# Learned estimates of DFT results for materials that may not exist (not first-principles results)

[ML-r²SCAN with HSE06's shift] a-HfO2–SiO2–La2O3–ZnO (47.5 mol% HfO2, 36.5 mol% SiO2, 10.5 mol% La2O3, 5.5 mol% ZnO) (remark: a learned potential made the glass; this method failed a lab check): estimated band gap energy by the Tauc method = 5.9 eV
[ML-r²SCAN with HSE06's shift] amorphous Fe94Hf6 oxide (remark: a learned potential made the glass; this method failed a lab check): estimated band gap energy by the Tauc method = 3.8 eV
[ML-r²SCAN with HSE06's shift] a-MgO–Al2O3–Nb2O5 (61.1 mol% MgO, 26.4 mol% Al2O3, 12.5 mol% Nb2O5) (remark: a learned potential made the glass; this method failed a lab check): estimated band gap energy by the Tauc method = 4.6 eV
[ML-r²SCAN with HSE06's shift] a-Al2O3–Nb2O5 (67 mol% Al2O3, 33 mol% Nb2O5) (remark: a learned potential made the glass; this method failed a lab check): estimated band gap energy by the Tauc method = 4.4 eV